These calculated values have been blurred a little, so none is exact

Formula & Space group & System & Functional & Ε(+1/-1) measured down from the conduction band edge [eV] \\
\hline
o-HfO2 & Pca21 & Ti on Hf's site next to a vacancy of O & approximate HSE06 & 2 \\